At the ML-r2SCAN+rVV10 level, Li and Ba on each other's sites in Li2BaTiS4 [I-42m] (charge: 0) shows an antisite pair formation energy (nearby sites) of 2.01 eV.

According to ML-r2SCAN+rVV10, the nitrogen–oxygen anti-site defect pair in C14H20N2NaO2V [Cc] (charge: 0) has an antisite pair formation energy (nearby sites) of 1.08 eV.

According to ML-r²SCAN, Si and Zn on each other's sites in ZnSiN2 [I-42d] (charge: 0) has an antisite pair formation energy (nearby sites) of 2.76 eV.

According to ML-r²SCAN, Tm and Pd on each other's sites in TmPdGa2 [Cmcm] (charge: 0) has an antisite pair formation energy (nearby sites) of 2.71 eV.

At the ML-r²SCAN level, the selenium–zirconium anti-site defect pair in ZrSe [P-6m2] (charge: 0) shows an antisite pair formation energy (nearby sites) of 7.46 eV.

At the ML-r2SCAN+rVV10 level, the aluminum–silver anti-site defect pair in AgMg2AlTe4 [I-42m] (charge: 0) shows an antisite pair formation energy (nearby sites) of 1.11 eV.

At the ML-r²SCAN level, the aluminum–nickel anti-site defect pair in Ti2Ni4GaAl [P4/mmm] (charge: 0) shows an antisite pair formation energy (nearby sites) of 1.06 eV.

According to ML-r²SCAN, the actinium–bismuth anti-site defect pair in Ac3BiO6 [R-3] (charge: 0) has an antisite pair formation energy (nearby sites) of -0.20 eV.